Read every value below as a machine-learned estimate of what the stated method would give, not as a calculation or measurement. Some random noise has been added.

Evaluating the segregation energy (final minus initial energy as the dopant leaves the semiconductor interior for the best interface site) for an interstitial nitrogen atom at the buried interface of Zr5Si3 (Mn5Si3 type)-covered Ge(110) (remark: an idealized interface) with ML-DFT-r2SCAN gives -2.8 eV.
ML-DFT-r2SCAN puts the segregation energy (best interface site versus semiconductor bulk, negative values favour pile-up) for substitutional phosphorus sitting between the ScAs film and the Ge(111) surface (remark: an idealized interface) at about -0.9 eV.
ML-DFT-r2SCAN | interstitial nitrogen in the interfacial region of W/SiGe(001) (remark: an idealized interface) | interfacial segregation energy | about -1.47 eV
For reference, the ML-DFT-r2SCAN best-site segregation energy for an extra boron atom between lattice sites at the junction of Sb and Si(001) (remark: an idealized interface) is about -2.2 eV.
Estimated best-site segregation energy for the iron interstitial at the interface of Nb3Ir (relaxed from COD 4124664) on Si(111) (remark: an idealized interface) (ML-DFT-r2SCAN): -2.10 eV.
For a system consisting of interstitial boron at the EuSi2/Ge(110) interface (remark: an idealized interface), the ML-DFT-r2SCAN segregation energy per atom (most stable interface position minus a position inside the semiconductor) is -3.11 eV.
Method: ML-DFT-r2SCAN; property: minimum segregation energy (interface minus semiconductor interior, at the most favourable site); structure: beryllium occupying one Si site sitting between the TaC film and the Si(110) surface (remark: an idealized interface); value: -1.2 eV.
For NbCo2Ga on Si(001) with an interstitial aluminum atom at the interface (remark: an idealized interface), the interface segregation energy expected from ML-DFT-r2SCAN is -1.32 eV.
Turning to carbon occupying one Si site at the interface between Pt2Si and SiGe(110) (remark: an idealized interface), the ML-DFT-r2SCAN dopant segregation energy (positive if the dopant prefers the semiconductor interior to every interface site) amounts to 0.9 eV.
Q: What is the ML-DFT-r2SCAN segregation energy per atom (most stable interface position minus a position inside the semiconductor) for a single boron atom replacing Si where FeCo2Si (Heusler type) meets Si(110) (remark: an idealized interface)? A: -0.5 eV.
For an interstitial hydrogen atom at the junction of FeB4 (relaxed from COD 1512396) and SiGe(001) (remark: an idealized interface), ML-DFT-r2SCAN gives the energy of segregation (dopant at the optimal interface site minus dopant in the semiconductor) as -1.1 eV.
The value we adopt for the ML-DFT-r2SCAN minimum segregation energy (interface minus semiconductor interior, at the most favourable site) of the ZrCr2/Si(001) heterointerface hosting substitutional aluminum on the Si site (remark: an idealized interface) is about -1.7 eV.
The ML-DFT-r2SCAN functional places the segregation energy (negative when the best interface site is more stable than a site inside the semiconductor) for an interstitial carbon atom at the interface of SiGe(001) with an overlayer of Bi (remark: an idealized interface) at about -0.7 eV.
Method: ML-DFT-r2SCAN; property: segregation energy per atom (most stable interface position minus a position inside the semiconductor); structure: the amorphous In0.8Nb0.2O1.7/Si(001) interface with the Hf_i defect (remark: an idealized interface; a learned potential made the glass); value: -6.2 eV.
Note on sodium at an interstitial site placed at the Yb (fcc)-on-Si(111) interface (remark: an idealized interface): interface segregation energy (lowest-energy interface site minus semiconductor bulk site) with ML-DFT-r2SCAN is about -1.4 eV.
For Ni2Ga3 on Si(110) with one lithium atom in an interstitial position at the interface (remark: an idealized interface), the segregation energy (negative when the best interface site is more stable than a site inside the semiconductor) expected from ML-DFT-r2SCAN is -0.5 eV.
Applied to the CoSi2/Si(110) heterointerface hosting the gold interstitial (remark: an idealized interface), ML-DFT-r2SCAN gives the segregation energy (best interface site versus semiconductor bulk, negative values favour pile-up) as -1.60 eV.
Applied to antimony on the Ge sublattice at the plane of contact between In and Ge(111) (remark: an idealized interface), ML-DFT-r2SCAN gives the dopant segregation energy (positive if the dopant prefers the semiconductor interior to every interface site) as -1.0 eV.
